Formula & Method & Remark & Young's modulus of elasticity [GPa] \\
\hline
Ga₀.₁₂In₀.₁₂Se₀.₇₆ glass & ML-r²SCAN+rVV10 & a learned potential made the glass & 22 \\
Ta₀.₇₁Si₀.₁₅Zr₀.₁₄O₂.₃₅₅ glass & ML-r²SCAN+rVV10 & a learned potential made the glass & 90 \\
amorphous As39Sb26Te35 & ML-r²SCAN+rVV10 & a learned potential made the glass & 24 \\
Zn₀.₇₂Ga₀.₂₃In₀.₀₅O₁.₁₄ glass & ML-r²SCAN+rVV10 & a learned potential made the glass & 93 \\
amorphous B54Ca23Si23 oxide & ML-r²SCAN+rVV10 & a learned potential made the glass & 54 \\
amorphous S20P19Te53Se8 & ML-r²SCAN+rVV10 & a learned potential made the glass & 18 \\
amorphous Ge56Si11Se14Te19 & ML-r²SCAN+rVV10 & a learned potential made the glass & 47 \\
Hf₀.₅₄Al₀.₃₇Y₀.₀₉O₁.₇₇ glass & ML-r²SCAN+rVV10 & a learned potential made the glass & 149 \\
As₀.₂₂Sb₀.₁₄Te₀.₆₄ glass & ML-r²SCAN+rVV10 & a learned potential made the glass & 20 \\
non-crystalline Co₀.₇₅Y₀.₁₈Hf₀.₀₇ & ML-r²SCAN & a learned potential made the glass; the modulus is about 15% above a fully relaxed glass's & 99 \\
amorphous W57H25B18 at 2.234 g/cm³ & ML-r²SCAN+rVV10 & a learned potential made the glass & 266 \\
Sn₀.₄₅B₀.₄₃W₀.₁₂O₁.₉₀₅ glass & ML-r²SCAN+rVV10 & a learned potential made the glass & 73 \\